Surrogate-model predictions

P63/mmc Ti3SiC2(0001) on P4/mcc NbTe4(111); estimated r2SCAN+rVV10; work of separation: 3.01 J/m²
LaPb3 (110) on a Cu2GeSe3 (010) substrate; estimated r2SCAN+rVV10 (remark: this method failed a lab check: work of separation); work of separation: 1.3 J/m²
Hf3Si2 (110) on a BaI2 (101) substrate; estimated r2SCAN+rVV10 (remark: this method failed a lab check: work of separation); work of separation: 0.96 J/m²
Pnnm OsAs2(010) on Fm-3m CaF2(110); estimated r2SCAN+rVV10; work of separation: 0.42 J/m²
Hf5Te4 (110) on a K2SO4 (001) substrate; estimated r2SCAN+rVV10 (remark: this method failed a lab check: work of separation); work of separation: 0.67 J/m²
TiRu (110) on a BaSnO3 (110) substrate; estimated r2SCAN+rVV10 (remark: this method failed a lab check: work of separation); work of separation: 3.2 J/m²
CoAl (110) on a SnSe (100) (Pnma) substrate; estimated r2SCAN+rVV10 (remark: this method failed a lab check: work of separation); work of separation: 1.17 J/m²
MoC (10-10) on a Co2B (110) substrate; estimated r2SCAN+rVV10; work of separation: 5.44 J/m²